Task: estimate the ML-r2SCAN+rVV10 with HSE06 band edges result for a cubic YZn(110) contact on B1 MgO(100) (remark: this method failed a lab check).
Answer: electron barrier 2.24 eV

Task: estimate the ML-r2SCAN+U result for triclinic Be4CdZnNiO7 (P-1).
Answer: formation energy -2.26 eV/atom

Q: What does ML-r2SCAN+U give for monoclinic NaCoPdCl6 (C2)?
A: The hole mass is 5.3 m_e.

Task: estimate the ML-r²SCAN result for the CaZr/a-HfO2 interface (remark: a learned potential made the glass; this method failed a lab check).
Answer: effective work function 3.26 eV

Task: estimate the ML-r2SCAN+rVV10 with HSE06 band edges result for the olivine-type Mg2SiO4(100)–AgMg(110) interface.
Answer: electron barrier 2.48 eV

Task: estimate the ML-r²SCAN result for rhombohedral Zr5Np3S8 (R-3m).
Answer: formation energy -1.81 eV/atom

Q: What does ML-r2SCAN+rVV10 give for tetragonal B2SO6 (I4/m)?
A: The hole mass is 4.3 m_e.

Q: What does ML-HSE06 give for interstitial Te (Te_i) in trigonal BaPoTeO6 (P312) (remark: further charges may be stable)?
A: The transition level above valence band (+1/0) is 2.36 eV.

Task: estimate the ML-r2SCAN+rVV10 result for rhombohedral Ba3Sr4NdAl4Ga4 (R-3m).
Answer: shear modulus 20.5 GPa

Q: What does ML-r²SCAN give for the GaSb(100)/TiP interface?
A: The interface energy is 1.33 J/m².

Task: estimate the ML-r2SCAN+rVV10 result for Sn(100) on MgF2(110) (rutile structure) (remark: this method failed a lab check).
Answer: work of separation 0.37 J/m²

Task: estimate the ML-HSE06 result for Hf on Zr's site in ZrHfO4 (P2/c) (remark: further charges may be stable).
Answer: transition level above valence band (0/-1) 5.55 eV

Task: estimate the ML-r2SCAN0 result for trigonal Cu2SnSiS4 (P3_121).
Answer: static dielectric constant 20.2

Q: What does ML-r2SCAN+rVV10 with HSE06 band edges give for the cubic HfO2(110)/cubic BP(110) interface?
A: The valence offset (film less substrate) is -3.16 eV.

Task: estimate the ML-r2SCAN+rVV10 result for amorphous Si49Al31Zr20 oxynitride with 79% N (remark: a learned potential made the glass).
Answer: formation energy -1.65 eV/atom

Q: What does ML-HSE06 give for monoclinic RbCoF4 (P2_1/c)?
A: The electronic permittivity is 2.34.

Task: estimate the ML-r2SCAN+rVV10 result for a-Se-Sb-Ge (34 at.% Sb and 28 at.% Ge, balance Se) (remark: a learned potential made the glass).
Answer: formation energy -0.05 eV/atom

Task: estimate the ML-HSE06 result for a Ti vacancy (V_Ti) in rhombohedral MgTiO3 (R-3) (remark: further charges may be stable).
Answer: transition level above valence band (+1/0) 1.86 eV

Q: What does ML-r2SCAN+rVV10 give for the (101) surface of monoclinic WO3(NO)(NO3) (Cm)?
A: The ionization energy is 7.90 eV.

Q: What does ML-r2SCAN+rVV10 give for C7H7NO2S (P21/c)?
A: The formation energy is -0.20 eV/atom.

Task: estimate the ML-r2SCAN with HSE06 band edges result for F at the O position (F_O) in monoclinic Ag2Ti4O9 (C2/m) (remark: further charges may be stable).
Answer: transition level above valence band (+1/0) 2.56 eV

Q: What does ML-r²SCAN give for amorphous lanthanum hafnium oxide (Hf/(La+Hf) = 0.37) (remark: a learned potential made the glass)?
A: The static dielectric constant is 23.5.

Q: What does an ML model of a dielectric-dependent hybrid+SOC give for the interface of LaInO3 with Y0.5Bi0.5Al0.25Sc0.75O3 on a (001) KNbO3 substrate (remark: this method failed a lab check)?
A: The hole barrier from the first layer into the second is -0.71 eV.

Task: estimate the ML-r2SCANh result for monoclinic MgZn2Ga6O12 (P2_1/c) (remark: without LO-TO splitting).
Answer: highest zone-center phonon frequency 757 cm-1

Task: estimate the ML-r2SCANh result for triclinic Rb6Be5Tl4Si5S20 (P-1).
Answer: formation energy -1.12 eV/atom

Q: What does ML-r²SCAN give for a neutral N vacancy (V_N) in monoclinic Tb2Mo2N3 (C2/m) (N-rich chemical potentials)?
A: The formation energy is 3.01 eV.

Task: estimate the ML-r2SCAN+U+rVV10 result for orthorhombic FeBr2Cl (Imm2).
Answer: hole mass 2.16 m_e

Q: What does ML-r²SCAN give for monoclinic RaGd6Pt3Pb3O19 (C2/m)?
A: The formation energy is -2.44 eV/atom.

Task: estimate the ML-HSE06 result for monoclinic PbFeSe(CSe3) (C2).
Answer: electronic permittivity 9.2

Q: What does ML-HSE06 give for tetragonal Cu2OBr2 (I4_1/amd)?
A: The electronic permittivity is 4.52.

Q: What does an ML model of a learned potential give for amorphous Al56Si37La7 oxide?
A: The density is 2.91 g/cm³.

Q: What does ML-r²SCAN give for tetragonal Mg3Pt4In (I4/mmm)?
A: The bulk modulus is 147 GPa.